Surrogate-model predictions

SiC, N(Si) diffusing via V(Si) carrying total charge +3, 4H | ML-estimated r2SCAN | rate-limiting migration barrier 6.35 eV
monoclinic HfO2, interstitial Cu next to interstitial Na | ML-predicted HSE06 | binding energy (positive if they attract) (Cu_i(-1) + Na_i(0) → Cu_i–Na_i(-1)) 0.48 eV
alpha-Al2O3 (R-3c), Cl in place of one O atom paired with Lu at an Al site | ML-HSE06 | stabilization energy of the pair in Cl_O(+1) + Lu_Al(0) → Cl_O–Lu_Al(+1) 0.32 eV